Surrogate-model predictions for materials that may not exist

crystal & space group & theory & α at 589 nm (direct transitions only) [per μm] \\
\hline
K₂FeAsO₄ & P3̄m1, No. 164 & ML-r2SCAN+U shifted to the HSE06 gap & 0.0 \\
KS₃Br & P1̄, No. 2 & ML-r2SCAN+rVV10 shifted to the HSE06 gap & 0.0 \\
Be₂SiF₈ & C2/m, No. 12 & ML-r2SCAN shifted to the HSE06 gap & 0.0 \\
Cs₂VAs₂ (cesium vanadium arsenide) & Cmcm, No. 63 & ML-r2SCAN+rVV10 shifted to the HSE06 gap & 13.9 \\